Machine-learning estimates, not calculations

baddeleyite-type HfO2, Hf on O's site next to In on Hf's site
functional: surrogate HSE06
association energy for Hf_O(+4) + In_Hf(-1) → Hf_O–In_Hf(+3): 1.96 eV